Machine-learning estimates, not calculations

[ML-predicted HSE] cuprite cuprous oxide, defect pair of interstitial carbon and interstitial carbon (remark: shallow levels aren't counted): charge-state transition level (+/0) under the CBM = 1.8 eV